1. Ca4RuAu12 (space group Im-3m): ML-r2SCAN meta-GGA rigidity modulus 23.2 GPa
2. full-Heusler Co2TaSn(100): ML-r2SCAN meta-GGA meta-GGA (r2SCAN) adsorption energy for *O -1.96 eV
3. GeSe2(010) (space group #26): ML-r2SCAN+rVV10 surface formation energy 0.15 J/m^2
4. Mg4Ti3Zn3GaAu (space group #7): ML-r2SCAN meta-GGA rigidity modulus 46.0 GPa